Estimates, from a fitted model

For each compound: ML-estimated band gap energy [eV]; ML-estimated enthalpy of formation [eV/atom]; ML-estimated Young's modulus [gigapascals]
yttrium dysprosium selenide YDySe₃ [No. 62], 1.65, -2.12, 76
Ba₃B₂Se₆, 2.56, -1.42, 36
titanium thallium oxide TiTlO₂, 1.78, -2.30, 70
GeS0.77Se0.23 [Pnma], 1.48, -0.34, 51
Rb2LiEuBr6 [Fm-3m], 2.57, -2.00, 20
BaCu₂Ge₀.₂₈Sn₀.₇₂Se₄, 1.60, -0.84, 54
BMg₂HO₃, 6.28, -2.47, 140
PbAs₄Te₄Pd₃, 0.56, -0.31, 80